Properties predicted by machine learning (not calculations).

| Formula | Space group | Theory | Highest plasma frequency [eV] |
|---|---|---|---|
| Ca2YbPt2Rh3S16 | Amm2 | ML-DFT-r2SCAN | 0.9 |
| Co4GeSiC2 | P-6m2 | ML-DFT-r2SCAN | 3.2 |
| SrFeP | P4/nmm | ML-r²SCAN+rVV10 | 1.7 |
| Mg2InSc | P4mm | ML-DFT-r2SCAN | 4.9 |